# Surrogate-model predictions for real and hypothetical materials (not simulated directly)

Calculations on a (02-21)-oriented surface of Mg5Ta4O15 (P321) with ML-r2SCAN yield an ionization energy of 6.88 eV.
Calculations on a (001)-oriented surface of ordered MgBeTe1.25S0.75 (I4/mmm) with ML-r2SCAN yield an ionization energy of 5.32 eV.
Calculations on a (010)-oriented surface of Ba2Sc2O5 (Pbam) with ML-r2SCAN+rVV10 yield an ionization energy of 4.23 eV.
With ML-r2SCAN, we obtain for a (14-50)-oriented surface of Zn3RuSe8 (R-3) an ionization energy of 5.04 eV.
Calculations on a (1-11)-oriented surface of Li2HfMg2W4O14 (P-1) with ML-r2SCAN yield an ionization energy of 4.62 eV.
With ML-r2SCAN, we obtain for a (11-20)-oriented surface of AgSbO3 (R3c) an ionization energy of 6.51 eV.
Calculations on a (20-1)-oriented surface of Sr3Ge2As4 (C2/c) with ML-r2SCAN yield an ionization energy of 3.82 eV.
With ML-r2SCAN, we obtain for the (001) surface of Tl3VP2Pb3O12 (P21/m) an ionization energy of 5.73 eV.
Calculations on a (100)-oriented surface of Fe2Cr3O12 (Pbcn) with ML-r2SCAN+U+rVV10 yield an ionization energy of 8.31 eV.
With ML-r2SCAN, we obtain for a (100)-oriented surface of BaLa2O4 (P2/m) an ionization energy of 3.70 eV.
With ML-r2SCAN, we obtain for a (110)-oriented surface of KWO2 (Cmcm) an ionization energy of 1.58 eV.
With ML-r2SCAN+rVV10, we obtain for a (001)-oriented surface of K2MnS2 (Immm) an ionization energy of 2.31 eV.
Calculations on a (01-12)-oriented surface of Sc4Ga2O9 (P-3c1) with ML-r2SCAN yield an ionization energy of 5.85 eV.
With ML-r2SCAN, we obtain for a (01-1)-oriented surface of MgAs2O5 (P-1) an ionization energy of 6.95 eV.
Calculations on a (001)-oriented surface of KV3O8 (P21/m) with ML-r2SCAN+rVV10 yield an ionization energy of 6.37 eV.
With ML-r2SCAN+rVV10, we obtain for the (111) surface of Cs2HgCdCl6 (Fm-3m) an ionization energy of 6.58 eV.
With ML-r2SCAN, we obtain for a (0001)-oriented surface of YCrF6 (R-3) an ionization energy of 6.96 eV.
With ML-r2SCAN+U, we obtain for a (112)-oriented surface of TlAlTiSiO6 (I41/a) an ionization energy of 6.60 eV.
With ML-r2SCAN+rVV10, we obtain for a (10-1)-oriented surface of BaSrCu2S3 (P21/m) an ionization energy of 3.54 eV.
Calculations on the (0001) surface of BaGeTeO6 (P-6c2) with ML-r2SCAN yield an ionization energy of 4.10 eV.
With ML-r2SCAN+rVV10, we obtain for a (210)-oriented surface of RhSbTe (P213) an ionization energy of 4.89 eV.
With ML-r2SCAN+rVV10, we obtain for a (100)-oriented surface of CaAg2SiSe4 (I222) an ionization energy of 5.17 eV.
With ML-r2SCAN, we obtain for the (130) surface of NaZr5N7 (Cmcm) an ionization energy of 3.89 eV.
Calculations on a (110)-oriented surface of vaterite CaCO3 (C2 model) with ML-r2SCAN yield an ionization energy of 6.03 eV.
Calculations on the (011) surface of GaAl2SI5 (P-1) with ML-r2SCAN+rVV10 yield an ionization energy of 6.33 eV.
With ML-r2SCAN, we obtain for a (100)-oriented surface of Fe3(VO4)2 (P21/c) an ionization energy of 4.75 eV.
With ML-r2SCAN+rVV10, we obtain for a (001)-oriented surface of SiSe (F222) an ionization energy of 5.04 eV.
With ML-r2SCAN, we obtain for a (011)-oriented surface of Ba(N3)2 (Fddd) an ionization energy of 6.25 eV.
Calculations on a (11-1)-oriented surface of C12H8N2O4Se (C2/c) with ML-r2SCAN+rVV10 yield an ionization energy of 5.74 eV.
With ML-r2SCAN+rVV10, we obtain for a (103)-oriented surface of ordered Li2Te0.75S0.25 (I4/mmm) an ionization energy of 4.49 eV.
With ML-r2SCAN+rVV10, we obtain for a (0001)-oriented surface of KY2PS2 (P-3m1) an ionization energy of 1.46 eV.
Calculations on a (10-1)-oriented surface of RbCu2Ni5AsO10 (P-1) with ML-r2SCAN+U yield an ionization energy of 4.23 eV.